amorphous (HfO2)0.553(Ta2O5)0.171(La2O3)0.145(PbO)0.132 by ML-r²SCAN+rVV10 (remark: a learned potential made the glass) => gravimetric density 8.24 g/cm³
amorphous (La2O3)0.252(Al2O3)0.235(Ta2O5)0.193(TiO2)0.319 by ML-r²SCAN+rVV10 (remark: a learned potential made the glass) => gravimetric density 5.71 g/cm³
amorphous Si72Pd28 oxynitride with 38% N by ML-r²SCAN+rVV10 (remark: a learned potential made the glass) => gravimetric density 3.52 g/cm³
amorphous (ZrO2)0.658(Y2O3)0.289(Al2O3)0.054 by ML-r²SCAN+rVV10 (remark: a learned potential made the glass) => gravimetric density 5.22 g/cm³
amorphous (Bi2O3)0.38(Lu2O3)0.31(Ga2O3)0.2(Nb2O5)0.11 by ML-r²SCAN+rVV10 (remark: a learned potential made the glass) => gravimetric density 7.80 g/cm³
amorphous (Nb2O5)0.84(Al2O3)0.16 by ML-r²SCAN+rVV10 (remark: a learned potential made the glass) => gravimetric density 4.05 g/cm³
amorphous La-Si-Al-P-O (cation ratio La:Si:Al:P = 37:32:18:13) by ML-r²SCAN+rVV10 (remark: a learned potential made the glass) => gravimetric density 4.19 g/cm³
amorphous Cu71Zr29 (at.%) by ML-r2SCAN meta-GGA (remark: a learned potential made the glass) => gravimetric density 7.99 g/cm³
amorphous Si13Te3Se84 (at.%) by ML-r²SCAN+rVV10 (remark: a learned potential made the glass) => gravimetric density 3.94 g/cm³
amorphous Hf48Al43Zr9 oxide by ML-r²SCAN+rVV10 (remark: a learned potential made the glass) => gravimetric density 6.89 g/cm³
amorphous (HfO2)0.506(Al2O3)0.235(TiO2)0.259 by ML-r²SCAN+rVV10 (remark: a learned potential made the glass) => gravimetric density 6.33 g/cm³
amorphous (SiO2)0.892(Al2O3)0.038(Na2O)0.038(TiO2)0.032 by ML-r²SCAN+rVV10 (remark: a learned potential made the glass) => gravimetric density 2.28 g/cm³